According to ML-r2SCAN+rVV10, MoAs2O8 (C2/m, monoclinic) has an effective hole mass for density of states calculations of 7.6 m₀. According to ML-r²SCAN, KPuNbO5 (C2/c, monoclinic) has an effective hole mass for density of states calculations of 5.8 m₀. According to ML-HSE06 + spin-orbit coupling, Ge2TeS (Pm, monoclinic) has an effective hole mass for density of states calculations of 0.256 m₀. At the ML-r2SCAN+U level, Rb2PuSi3O9 (P63/m) shows an effective hole mass for density of states calculations of 9.1 m₀. At the ML-HSE level, Sr6CrRu2O12 (C2/m) shows an effective hole mass for density of states calculations of 4.7 m₀. According to ML-r²SCAN, Ba2OsN4 (P21/m) has an effective hole mass for density of states calculations of 8.3 m₀. At the ML-r²SCAN level, La3Y3Mg2Al2S14 (P3, trigonal) shows an effective hole mass for density of states calculations of 1.87 m₀. According to ML-r2SCAN+rVV10, Cs3CaSn2Hg3As2Br11 (P-1, triclinic) has an effective hole mass for density of states calculations of 2.39 m₀. According to ML-r2SCAN+rVV10, Rb2La2SnS6 (C2/m, monoclinic) has an effective hole mass for density of states calculations of 4.9 m₀. According to ML-r2SCAN+U, La2Mg17O20 (Cmcm, orthorhombic) has an effective hole mass for density of states calculations of 3.60 m₀. At the ML-r²SCAN level, Ba10(AsO4)6S (P-3, trigonal) shows an effective hole mass for density of states calculations of 16.1 m₀. At the ML-r2SCAN+rVV10 level, Mg5Cd10Te6P6 (Pc, monoclinic) shows an effective hole mass for density of states calculations of 1.28 m₀. According to ML-r2SCAN+rVV10, Cs2OsOCl5 (P-1, triclinic) has an effective hole mass for density of states calculations of 8.9 m₀. At the ML-r²SCAN level, SrMg2H6 (P4/mmm, tetragonal) shows an effective hole mass for density of states calculations of 1.43 m₀. At the ML-r²SCAN level, K2MgZn2S4 (C2/m, monoclinic) shows an effective hole mass for density of states calculations of 2.97 m₀. According to ML-r2SCAN+rVV10, La3TiSbPdS10 (C2/m, monoclinic) has an effective hole mass for density of states calculations of 3.05 m₀. According to ML-r²SCAN, Si2Sb2O7 (Fd-3m, cubic) has an effective hole mass for density of states calculations of 7.7 m₀. According to ML-r2SCAN+rVV10, FeC6O2P6H8 (C2/m, monoclinic) has an effective hole mass for density of states calculations of 10.7 m₀. According to ML-r²SCAN, Li3CuH4 (Pmn21) has an effective hole mass for density of states calculations of 2.19 m₀. At the ML-r2SCAN+rVV10 level, Na3Cd4VS8 (P-4) shows an effective hole mass for density of states calculations of 2.94 m₀. According to ML-r²SCAN, NaCa2Al2AgSe6 (P21/m) has an effective hole mass for density of states calculations of 1.60 m₀. According to ML-r²SCAN, Ba4MnN4 (Pnma, orthorhombic) has an effective hole mass for density of states calculations of 4.8 m₀. According to ML-r²SCAN, K3MnH7 (Fmm2, orthorhombic) has an effective hole mass for density of states calculations of 33.1 m₀. At the ML-r2SCAN+rVV10 level, Si13H15NO7 (P1, triclinic) shows an effective hole mass for density of states calculations of 5.6 m₀.